Co21S7SeZn3 (101) in Fmm2, #42 by ML-r²SCAN → vacuum work function 4.62 eV
Pd8AlP2 (palladium aluminum phosphide) in C2/m, #12, (100) slab by ML-r²SCAN → vacuum work function 4.72 eV
AsPd6Sb (112) in P4/mmm, #123 by ML-r²SCAN → vacuum work function 4.79 eV
intermetallic Li4Pt3V2 (100) in Cccm, #66 by ML-r2SCAN+rVV10 → vacuum work function 3.08 eV
LaV3Se3 (lanthanum vanadium selenide) in P-31m, #162, (10-12) slab by ML-LDA → vacuum work function 3.64 eV
Pd5Tl3 in C2/c, (101) surface by ML-r²SCAN → vacuum work function 4.34 eV
intermetallic AlFe3Sn2 (201) in Pmmn, #59 by ML-r²SCAN → vacuum work function 4.44 eV
CuP3Si2 (110) in Imm2, #44 by ML-r²SCAN → vacuum work function 5.01 eV
Ti2V4Al3C3 in C2/c, (110) surface by ML-r²SCAN → vacuum work function 3.94 eV
Ag2AuTe2 in C2/m, (010) surface by ML-r2SCAN+rVV10 → vacuum work function 5.02 eV
TmLa in Fm-3m, (111) surface by ML-r²SCAN → vacuum work function 3.19 eV
HgCrIrO6 (mercury chromium iridium oxide) in C2, #5, (001) slab by ML-r²SCAN → vacuum work function 5.93 eV